Estimated by a model fitted to DFT

Si (Fd-3m), interstitial Y with charge +3, diamond-cubic; ML-HSE06; energy barrier for diffusion (excluding formation) 1.56 eV
wurtzite AlN, 0 state of diffusing Ar interstitials; estimated HSE06; migration barrier 1.02 eV
Al2O3 (R-3c), interstitial Pt diffusion, corundum, charge +1; ML-r2SCAN; migration enthalpy 1.87 eV
SiC, Cd_Si-V_Si pair in charge state -2, 4H; estimated r2SCAN; migration barrier 3.69 eV
CaF2, Ca-site Y with an adjacent Ca vacancy with charge -1, fluorite-type; ML-r2SCAN; migration barrier 2.82 eV
MgO (Fm-3m), Bi in interstitial configuration with charge +1, rock-salt; surrogate r2SCAN; rate-limiting migration barrier 1.07 eV
Y2O3 (Ia-3), S migration by the interstitial mechanism, bixbyite, charge 0; estimated r2SCAN; long-range migration barrier 1.21 eV
In2O3, diffusing Cr interstitials in charge state +4, bixbyite; ML-predicted r2SCAN; hopping barrier for long-range diffusion 1.61 eV
zinc-blende GaAs, +1 state of Ta interstitial; surrogate r2SCAN; migration barrier 1.55 eV
WS2 (P63/mmc), interstitial Cl diffusion, bulk 2H, charge +1; ML-predicted r2SCAN; rate-limiting migration barrier 0.85 eV
β-Ga2O3, As_Ga bound to a nearest-neighbour Ga vacancy with charge -1; surrogate HSE06; activation energy for migration 3.33 eV
wurtzite GaN, -3 state of Cd on Ga moving with a neighbouring V_Ga; estimated HSE06; diffusion barrier 2.22 eV
Ge, 0 state of the Co interstitial, diamond-cubic; ML-r2SCAN; diffusion barrier 0.13 eV
zinc-blende GaSb, Ga-site P with an adjacent Ga vacancy [-2]; ML-predicted r2SCAN; energy barrier for diffusion (excluding formation) 1.92 eV